A fitted model's guesses for known or invented materials (not simulated directly):

When interstitial protactinium diffusion in Cl6 Li1 Pa1 Tl1 (P-31c) (ion charge: 1, path: the easiest) is calculated with ML-r²SCAN+rVV10 on a learned potential's paths, the diffusion energy barrier is 1.65 eV.

We ran ML-r²SCAN+rVV10 with HSE06 band edges on a trigonal TiSe2(0001) contact on orthorhombic K2Se3(110), coincidence cell 2 (remark: this method failed a lab check) and found that its φBn is 1.19 eV.

When Li2 O2 Pb1 (I4/mmm) is calculated with ML-r2SCAN, the hole effective mass mh* is 1.09 mₑ.

We ran ML-r2SCAN on a (100)-oriented Co2 Dy1 Rh1 surface (Fm-3m) and found that its WF is 3.67 eV.

We ran ML-r2SCAN on ScRu2Ga (Fm-3m) and found that its predicted E_gap is 0.00 eV.

When Sb_Ge in Ag2 Ge1 S4 Zn1 (Pc) is calculated with ML-HSE06 (remark: further charges may be stable), the trap level Et − Ev (+1/0) is 1.40 eV.

We ran ML-r2SCAN on Ca8 Rh3 Zn2 (Cmmm) and found that its Drude plasma energy ħΩ_p is 2.59 eV.

We ran ML-r2SCAN on CdSc2O4 (Fd-3m) (at 300 K) and found that its phonon thermal conductivity of the isotopically pure crystal is 13.5 W/(m·K).